Approximate values: calculated results with some random noise added.

The ΔE_m ([0 0 1] direction) obtained with approximate DFT-HSE06 for interstitial platinum (Pt_i) diffusion in zircon-type ZrSiO4 (charge state 0) is about 0.6 eV.
The approximate r2SCAN+rVV10 with HSE06 band edges value of the valence band step from the substrate to the film for a cubic GaSb (110)/cubic SnTe (110) junction is 0.3 eV.
For the E_mig for 3D diffusion for S migration by the interstitial mechanism in SiC (F-43m, 3C, charge 0) (remark: r2SCAN's barrier changed by +0.32 eV from the smaller supercell to the larger, so it may not be converged in the cell's size), the approximate DFT-HSE06 value is 1.41 eV.
The approximate r2SCAN+rVV10 with HSE06 band edges number for the valence band step from the top layer to the bottom layer of ZrSeS on PtSeTe (remark: unreliable, as it has next to no gap; this method failed a lab check: barrier for holes) is about 1.16 eV.
For Fm-3m TmN(100) on R-3c Al2O3(0001) (remark: 4f levels left out), approximate r2SCAN+rVV10 with HSE06 band edges gives the conduction band step from the substrate to the film as about -3.69 eV.
Within approximate DFT-HSE06, the binding energy (positive = bound) for neutral defects for a defect pair of substitutional scandium on the gallium site and substitutional magnesium on the gallium site in gallium nitride comes to about -0.4 eV.
Density functional theory with approximate r2SCAN+rVV10 puts the separation work for a B2 HoMg (110)/tetragonal Ni3P (110) junction at 2.8 J/m^2.
Within approximate r2SCAN+rVV10 with HSE06 band edges, the conduction band step from the bottom layer to the top layer for the GeI2/HfNBr vdW heterojunction comes to 0.7 eV.
The approximate r2SCAN with HSE06 band edges number for the p-type Schottky barrier of c-BN (110) contacted by NbO (remark: this method failed its lab check) is 1.87 eV.
Based on approximate HSE06 (VASP, unrelaxed, k points: 2), the change in electron Schottky barrier height for As for Si in plane 5 (site 1, with 4 Si as neighbours) at a contact of amorphous Ti0.50Si0.50 on Si, sample 11 is estimated at about -0.67 eV.
For the (2-/4-) CTL below the CBM for a defect pair of antisite silicon on the nitrogen sublattice and substitutional oxygen on the nitrogen site in β-silicon nitride (remark: some electrons of O_N–Si_N(-4) may be the host's own; O_N–Si_N(-4) may not be converged), the approximate DFT-HSE06 value is about 0.2 eV.
The entry for a defect pair of phosphorus at a substitutional site and arsenic at a substitutional site in diamond (carbon) records the approximate DFT-r2SCAN minimum energy found with respect to the nearest pair for charge +2 and defect–defect distance 2.52 Å as -2.22 eV.
The approximate DFT-r2SCAN result for the E_mig for 3D diffusion of Cl migration by the interstitial mechanism in InP (F-43m, zinc-blende, charge +1) is 1.48 eV.
In this work, the ΔE (substituting for Si in Si atomic layer 3, relative to the main interface site) for substitutional B on Ge or Si sites at the Si0.5Ge0.5/Si(001) interface (sheet concentration of 1.69×10¹⁴ atoms/cm²) (remark: the alloy is an ordered stand-in) at the approximate DFT-r2SCAN level is about 0.00 eV.
This section concerns substitutional P on the Ge site at the GaAs/Ge(001) interface (sheet concentration of 1.55×10¹⁴ atoms/cm²), whose segregation energy from bulk Ge in approximate DFT-r2SCAN is about -0.20 eV.
The approximate DFT-HSE06 number for the binding energy (positive = bound) for neutral defects of a defect pair of hydrogen at an interstitial site and substitutional hafnium on the aluminum site in theta-alumina is about 4.18 eV.
The approximate DFT-HSE06 binding energy (positive = bound) for neutral defects for Al on Si's site next to Ga on Si's site in α-quartz SiO2 (P3221) is about 0.51 eV.
